Surrogate-model predictions

We ran estimated r²SCAN+rVV10 on P2_1/m MoTe2 (001) on Fm-3m PbS (111) (remark: this method failed a lab check: work of separation) and found that its W_sep is 0.3 J/m2. We ran estimated r²SCAN+rVV10 on Pnma Co2Si(101) on P63mc InN(10-10) (remark: this method failed a lab check: work of separation) and found that its W_sep is 2.74 J/m2. When R-3m PdCoO2 (0001) on R-3m NiCl2 (0001) is calculated with estimated r²SCAN+rVV10 (remark: this method failed a lab check: work of separation), the W_sep is 1.03 J/m2. When P-42_1c Pd4Se (100) on P-3m1 AgScSe2 (10-12) is calculated with estimated r²SCAN+rVV10 (remark: this method failed a lab check: work of separation), the W_sep is 1.8 J/m2.